Estimated by a model fitted to DFT

Within estimated r2SCAN+rVV10, Nb(110) on HfGeO4(112) (scheelite structure) (remark: this method failed a lab check: a work of adhesion's change between two substrates) is found to have a work of separation of 3.09 J/m².
Within estimated r2SCAN+rVV10, PtCoO2(01-12) (R-3m) on Tm(0001) (P63/mmc) is found to have a work of separation of 4.72 J/m².
Fm-3m RbBr(110) on F-43m BAs(110) was studied in estimated r2SCAN+rVV10, where its work of separation equals 0.45 J/m².
Fm-3m HfO2(111) on P63mc AlN(0001)B was studied in estimated r2SCAN+rVV10, where its work of separation equals 3.11 J/m².
Y3Al5O12(110) (Ia-3d) on LiZnN(110) (F-43m) was studied in estimated r2SCAN+rVV10, where its work of separation equals 2.27 J/m².
Within estimated r2SCAN+rVV10, NiMnSb(100) (F-43m) on Ag(111) (Fm-3m) is found to have a work of separation of 2.23 J/m².
Within estimated r2SCAN+rVV10, I4/mmm WSi2(101) on R-3m MoB2(10-11) is found to have a work of separation of 4.15 J/m².
P42/mnm CoGa3(001) on Fm-3m Co2FeSi(100) was studied in estimated r2SCAN+rVV10, where its work of separation equals 3.68 J/m².